Values estimated by a neural network for known or invented materials (not first-principles results):

LiAlSi$_{2}$O$_{6}$·H$_{2}$O (No. 1) | ML-HSE06 | electronic permittivity 2.27